Estimates, from a fitted model

# ML-estimated total thermal conductivity [W/(m K)]; ML-estimated atomic volume [Å³]; ML-estimated bulk modulus [GPa]; ML-estimated Debye temperature [K]; ML-estimated formation enthalpy [eV/atom]
HfS5: 5.1, 22.2, 25.0, 201, -0.9
PdSn2Sb3: 16.8, 25.5, 70, 212, -0.25
Li2Ga2CO6: 3.03, 10.18, 80, 499, -2.1
TeH9C3Se2Cl5: 1.34, 16.31, 10.0, 177, -0.23
Ga2Os: 7.7, 14.21, 197, 408, -0.25
BaY2O4: 2.62, 15.62, 119, 427, -3.7
SrAg2PtS4: 0.71, 21.5, 52, 193, -0.75
Na2SSeO3: 1.26, 16.17, 28.7, 301, -1.6
Si0.9Ge0.1C: 125, 10.53, 216, 1046, -0.33
Ba0.69Sr0.31F2: 3.11, 18.59, 59, 302, -4.2
Ca0.3Sr0.7F2: 3.68, 15.33, 72, 401, -4.2
As2BaLi4Se8: 0.93, 24.8, 26.6, 206, -0.9
AgRbS: 0.81, 27.3, 25.9, 178, -0.79
KSbTe2: 0.80, 35.5, 24.1, 163, -0.56
PdBiSeO: 1.32, 17.86, 93, 208, -0.70
Ba2GeO4: 2.17, 17.03, 74, 315, -2.8
chalcopyrite MgGeSb2: 6.3, 30.5, 48.9, 233, -0.16
LiY0.7Lu0.3F4: 4.32, 11.83, 83, 401, -4.1
FeMoO3: 5.6, 10.82, 157, 454, -1.8
MgSe3: 1.57, 23.9, 33.1, 229, -0.70
CuSbSeCl2: 0.89, 23.3, 35.8, 208, -0.62
HfNiSb: 11.0, 17.40, 131, 284, -0.67
Al2GeO5: 8.5, 10.66, 155, 723, -2.9
Pd0.9Co0.1: 60, 14.42, 191, 291, -0.03
Gd7KO17Te2: 1.63, 13.88, 140, 408, -3.1
K2Pd12As7: 10.9, 17.13, 110, 228, -0.48
BiHSeO: 1.07, 16.90, 52, 200, -0.71
BaNaPO4: 1.83, 13.96, 65, 385, -3.0
BiGeTe3: 0.71, 32.2, 34.9, 163, -0.18
Ba3Ti2Se7: 0.391, 27.6, 47.0, 209, -1.8
Zn2O: 8.3, 14.00, 79, 291, -1.0
MgSb2Te [Im-3]: 1.81, 29.2, 39.0, 209, -0.43